Approximate values from a learned model for possibly hypothetical materials (not calculations).

C10H12CoN6O6 (space group C2/c, No. 15) by ML-r²SCAN+rVV10 → predicted band gap 1.59 eV